Learned estimates of DFT results (not first-principles results).

At the ML-r²SCAN with HSE06 band edges level, TiCr2 on a H-terminated diamond(001) substrate (remark: this method failed a lab check) shows an n-type Schottky barrier height of 4.29 eV. At the ML-r²SCAN with HSE06 band edges level, Cu3Se2 on ZnO(000-1) (remark: this method failed a lab check) shows an n-type Schottky barrier height of 1.19 eV. At the ML-r²SCAN with HSE06 band edges level, Ti5Sn3 on a GaSb(001) substrate (remark: this method failed a lab check) shows an n-type Schottky barrier height of 0.44 eV. At the ML-r²SCAN with HSE06 band edges level, PdGa on a Ge(111) substrate (remark: this method failed a lab check) shows an n-type Schottky barrier height of 0.65 eV. According to ML-r²SCAN with HSE06 band edges, RhTe on a Ge(111) substrate (remark: this method failed a lab check) has an n-type Schottky barrier height of 0.61 eV. According to ML-r²SCAN with HSE06 band edges, ScAg on an InP(001) substrate (remark: this method failed a lab check) has an n-type Schottky barrier height of 0.09 eV. At the ML-r²SCAN with HSE06 band edges level, Sc3CoC4 on an In2AsP(001) substrate (remark: this method failed a lab check) shows an n-type Schottky barrier height of -0.23 eV. At the ML-r²SCAN with HSE06 band edges level, RhGe on a c-BN(001) substrate (remark: this method failed a lab check) shows an n-type Schottky barrier height of 3.47 eV. At the ML-r²SCAN with HSE06 band edges level, TaTe2 on 4H-SiC(000-1) (remark: this method failed a lab check) shows an n-type Schottky barrier height of 1.65 eV. At the ML-r²SCAN with HSE06 band edges level, ScGa3 on a ZnS(110) substrate (remark: this method failed a lab check) shows an n-type Schottky barrier height of 1.13 eV. According to ML-r²SCAN with HSE06 band edges, CrSi on an AlGaN2(0001) substrate (remark: this method failed a lab check) has an n-type Schottky barrier height of 1.75 eV. At the ML-r²SCAN with HSE06 band edges level, YIr2 on a Si(111) substrate, with interfacial Ba (remark: this method failed a lab check) shows an n-type Schottky barrier height of 0.54 eV.